Estimated by a model fitted to DFT

At the surrogate r2SCAN+rVV10 level, tetragonal Pd4S(100) on a trigonal SrMg2As2(0001) substrate (remark: this method failed a lab check: work of separation) shows a work of separation of 2.12 J/m^2.
According to surrogate r2SCAN+rVV10, cubic ZrN(100) on a cubic LaTe(100) substrate has a work of separation of 1 J/m^2.
At the surrogate r2SCAN+rVV10 level, cubic MgPd(100) on a rutile RuO2(101) substrate shows a work of separation of 2.82 J/m^2.
At the surrogate r2SCAN+rVV10 level, rhombohedral RbHoS2(10-11) on an orthorhombic AlGaN2(010) [wurtzite (10-10)] substrate shows a work of separation of 0.7 J/m^2.
According to surrogate r2SCAN+rVV10, P4/mbm RbAlF4(001) on P4/nmm BaHBr(001) has a work of separation of 0.08 J/m^2.
At the surrogate r2SCAN+rVV10 level, cubic TiRu(110) on a tetragonal CsAuCl3(112) substrate (remark: this method failed a lab check: work of separation) shows a work of separation of 2.48 J/m^2.
According to surrogate r2SCAN+rVV10, L12 HfIr3(111) on a trigonal MgCl2(0001) substrate (remark: this method failed a lab check: work of separation) has a work of separation of 0.39 J/m^2.
According to surrogate r2SCAN+rVV10, hexagonal Dy(10-10) on a cubic ScS(100) substrate has a work of separation of 1.45 J/m^2.
At the surrogate r2SCAN+rVV10 level, P63/mcm Ti5Si3(10-10) on Pnma Sr3GeO(100) (remark: this method failed a lab check: work of separation) shows a work of separation of 1.55 J/m^2.
At the surrogate r2SCAN+rVV10 level, half-Heusler LiZnN(100) on a tetragonal BaHI(001) substrate shows a work of separation of 0.26 J/m^2.
At the surrogate r2SCAN+rVV10 level, hexagonal PtSb(10-10) on a hexagonal InGaO3(0001) substrate (remark: this method failed a lab check: work of separation) shows a work of separation of 0.79 J/m^2.
According to surrogate r2SCAN+rVV10, R-3c Ti2O3(11-20) on P-62m TaN(11-20) has a work of separation of 2.73 J/m^2.
At the surrogate r2SCAN+rVV10 level, hexagonal Tm(10-10) on a cubic BaTe(100) substrate (remark: this method failed a lab check: work of separation) shows a work of separation of 0.87 J/m^2.
At the surrogate r2SCAN+rVV10 level, trigonal Ta2C(01-11) on a cubic Ir(111) substrate shows a work of separation of 5.01 J/m^2.
At the surrogate r2SCAN+rVV10 level, P63/mmc Mg(10-11) on Pnma Co2Si(001) shows a work of separation of 2.62 J/m^2.
At the surrogate r2SCAN+rVV10 level, TaN(11-20) [P-6m2] on an orthorhombic ScAlN2(100) [wurtzite (11-20)] substrate (remark: this method failed a lab check: work of separation) shows a work of separation of 2.73 J/m^2.
At the surrogate r2SCAN+rVV10 level, Pb(001)/Al-terminated Ta2AlC(0001) (remark: this method has passed no lab check, and failed one on pairs that react) shows a work of separation of 1.51 J/m^2.
According to surrogate r2SCAN+rVV10, tetragonal TiAl(101) on a B2 YAg(110) substrate has a work of separation of 2.57 J/m^2.
According to surrogate r2SCAN+rVV10, trigonal Ag2F(10-10) on a cubic CoAl(110) substrate has a work of separation of 2.15 J/m^2.
According to surrogate r2SCAN+rVV10, Im-3m Mo(110) on I4/mcm CuAl2(110) has a work of separation of 4.04 J/m^2.
At the surrogate r2SCAN+rVV10 level, Fd-3m LaRh2(110) on Im-3m Nb(110) shows a work of separation of 4.1 J/m^2.
According to surrogate r2SCAN+rVV10, rock-salt ThSe(100) on a hexagonal HfB2(10-11) substrate has a work of separation of 2.17 J/m^2.
According to surrogate r2SCAN+rVV10, rhombohedral B13C2(0001) on a cubic LaSn3(111) substrate has a work of separation of 2.11 J/m^2.
At the surrogate r2SCAN+rVV10 level, tetragonal La2O2Te(102) on a rhombohedral RbHoS2(10-11) substrate shows a work of separation of 0.76 J/m^2.
According to surrogate r2SCAN+rVV10, P63/mmc Os(0001) on R3m BaTiO3(11-20) (remark: this method failed a lab check: work of separation) has a work of separation of 1.34 J/m^2.
At the surrogate r2SCAN+rVV10 level, α-Pt2Si(101) on a tetragonal Hf3Si2(100) substrate shows a work of separation of 3.77 J/m^2.
At the surrogate r2SCAN+rVV10 level, hexagonal WC(10-10) on a tetragonal BaWO4(001) substrate (remark: this method failed a lab check: work of separation) shows a work of separation of 0.5 J/m^2.
At the surrogate r2SCAN+rVV10 level, Pnma SrHfO3(010) on I4/mmm Ba3In2O6(001) shows a work of separation of 2.75 J/m^2.
According to surrogate r2SCAN+rVV10, anti-ThCr2Si2-type Gd2BiO2(101) on a cubic AlP(110) substrate (remark: this method failed a lab check: work of separation) has a work of separation of 1.12 J/m^2.
At the surrogate r2SCAN+rVV10 level, cubic Nb3Pt(111) on a cubic ThN(100) substrate shows a work of separation of 3.07 J/m^2.
According to surrogate r2SCAN+rVV10, P4/mmm MnPt(101) on P42/mnm MnF2(101) (remark: this method failed a lab check: work of separation) has a work of separation of 1.33 J/m^2.
At the surrogate r2SCAN+rVV10 level, rock-salt TbAs(100) on a cubic SrTe(100) substrate (remark: this method failed a lab check: work of separation) shows a work of separation of 0.6 J/m^2.